Output of a DFT surrogate (not calculations).

Formula  Space group  Functional  Remark  Result
orthorhombic ReSnO₄Br  No. 31  ML-DFT-r2SCAN  -  high-frequency dielectric constant 4.14
a-SiO₂/strontium oxide/a-HfO₂ heterostructure  -  ML-DFT-r2SCAN  a learned potential made the glass; this method failed a lab check; the HfO2 is largely crystalline  V_t shift -1.148 V